None of the values below was calculated or measured; each is a machine-learned estimate of what the named method would yield. Some random noise has been added.

Using estimated r2SCAN+rVV10, we find that the relaxed work of separation (impurity left on the energetically preferred surface) for RuO2 (110) (rutile structure) covered first with 2/3 ML of H and then with Ru (0001) (remark: this method has passed no lab check, and failed one on pairs that react) is about 1.2 J/m².
Within estimated r2SCAN+rVV10, the relaxed interfacial work of separation for NiAl (110) on Ti-terminated TiB2 (0001) (aluminium diboride structure) with 8.0 C atoms per square nanometre between them (remark: this method has passed no lab check, and failed one on pairs that react) comes to 4.1 J/m².
The estimated r²SCAN result for the relaxed separation energy per unit area of Ag (111) on ZrN (001) (rock salt structure) with S at a coverage of 0.40 ML between them (remark: not checked against measurements) is 0.8 J/m².
The relaxed adhesion energy (work per area to split the interface, minimized over which surface keeps the impurity) that estimated r2SCAN+rVV10 assigns to Cr (110) in contact with Na2O (111) (antifluorite structure) across an interface containing H at 0.69 monolayer coverage (remark: this method failed a lab check: a work of adhesion's change between two substrates) is 0.5 J/m².
The estimated r²SCAN prediction for the relaxed interfacial work of separation of the Pd (111)/PtCoO2 (01-12) (delafossite structure) boundary decorated with C at a dose of 8.7e14 cm^-2 (remark: not checked against measurements) is about 1.65 J/m².
Estimated relaxed work of separation (cost per unit area of detaching the film, with the impurity on the more favourable face) for Ir (001) on Li2SiO3 (100) (lithium metasilicate structure) with Zr impurities at 4.7e14 cm⁻² trapped beneath the film (remark: this method failed a lab check: a work of adhesion's change between two substrates) (estimated r2SCAN+rVV10): 2.1 J/m².
The estimated r2SCAN+rVV10 number for the relaxed separation work of Ag (111) on Ta-terminated TaN (0001) (ε-TaN structure) with a sheet density of 8.6e14 B atoms per cm² where the two meet (remark: this method has passed no lab check, and failed one on pairs that react) is about 2.4 J/m².
What does estimated r2SCAN+rVV10 give for the interfacial work of separation (both surfaces relaxed, impurity retained by the one that binds it more strongly) of a layer of Pd (111) on a substrate of BeAl2O4 (100) (olivine structure) with 12.4 atoms of H per square nanometre sandwiched between them (remark: this method failed a lab check: a work of adhesion's change between two substrates)? about 1.5 J/m².
The separation energy per unit area (after relaxation, impurity kept on the side that minimizes the energy) obtained with estimated r²SCAN for Co (0001) bonded to CeO2 (111) (fluorite structure) with O impurities at 9.2e14 cm⁻² in between (remark: not checked against measurements) is 0.65 J/m².
For a system consisting of Ga (010) on Y2O3 (110) (bixbyite structure) with 8.8 atoms of Zr per square nanometre where the two meet (remark: not checked against measurements), the estimated r²SCAN work of separation (relaxed, with the impurity staying on whichever surface gives the lower energy) is 1.5 J/m².
With exchange and correlation described by estimated r²SCAN, the work of separation (relaxed separated slabs minus the joined interface, per unit area, with the impurity on its preferred side) for the Sb (0001)/W2B (101) (CuAl2 structure) interface with 3.0 atoms/nm² of O (remark: not checked against measurements) is 0.88 J/m².
